Ir3Zr deposited on amorphous ZrO2, interfacial oxygen 4.5 nm⁻² was studied in ML-r²SCAN (remark: a learned potential made the glass; this method failed a lab check), where its eWF equals 4.6 eV.
Within ML-r²SCAN, crystalline NbTaC2 deposited on amorphous HfO2, interfacial oxygen 2 nm⁻² (remark: a learned potential made the glass; this method failed a lab check) is found to have an eWF of 4.8 eV.